Rough figures, taken from calculations and perturbed at random

Calculations on Mg on Si's site next to a vacancy of N in β-Si3N4 in P63/m with approximate HSE06 yield a (-1/-2) charge transition level above the VBM of 4.47 eV.